Task: estimate the ML-r²SCAN+rVV10 result for antimony-tellurium-sulfur glass (24 at.% Sb, 37 at.% Te and 39 at.% S) (remark: a learned potential made the glass).
Answer: E_form -0.04 eV per atom